Estimated by a model fitted to DFT

formula; functional; remark; interfacial work of separation [J/m²]
cubic MgPd(110)/orthorhombic perovskite NdScO3(100) junction; ML-predicted r²SCAN+rVV10; this method failed a lab check: work of separation; 1.5
I4/mcm W2B(001) on P4/nmm Bi2OS2(001); ML-predicted r²SCAN+rVV10; this method failed a lab check: work of separation; 3
tetragonal Mo2N(100)/anti-ThCr2Si2-type Gd2BiO2(103) junction; ML-predicted r²SCAN+rVV10; -; 2.1
P63/mmc Mo2GaC(0001) on I41md NbAs(101); ML-predicted r²SCAN+rVV10; -; 4.2
tetragonal CdSnAs2(110)/cubic Rb2Te(110) junction; ML-predicted r²SCAN+rVV10; -; 0.5
P63/mmc MoSe2(0001) on R-3m LiCoO2(0001); ML-predicted r²SCAN+rVV10; -; 0.4
3C-Ag(110)/A15 W(111) junction; ML-predicted r²SCAN+rVV10; -; 3.3
hexagonal AlB2(0001)/hexagonal BeO(0001)A junction; ML-predicted r²SCAN+rVV10; this method failed a lab check: work of separation; 2.5
cubic LuPd(110)/tetragonal Ta2Si(112) junction; ML-predicted r²SCAN+rVV10; -; 3.3
tetragonal PrOBr(001)/NaCl-type KH(110) junction; ML-predicted r²SCAN+rVV10; -; 0.2
cubic Ba3SnO(110)/hexagonal MoC(11-20) junction; ML-predicted r²SCAN+rVV10; -; 1.2
rhombohedral Ni3S2(10-11)/orthorhombic PtSi(011) junction; ML-predicted r²SCAN+rVV10; -; 1.6
tetragonal LaOF(100)/4H-CdBr2(0001) junction; ML-predicted r²SCAN+rVV10; -; 0.3
Pm-3m AuZn(110) on P6/mmm YSi2(10-11); ML-predicted r²SCAN+rVV10; -; 1.9
hexagonal Pt2Ge(10-10)/rutile-type RuO2(100) junction; ML-predicted r²SCAN+rVV10; -; 1.6
fcc Cu(110)/hexagonal CaIn2P2(0001) junction; ML-predicted r²SCAN+rVV10; this method failed a lab check: work of separation; 2.4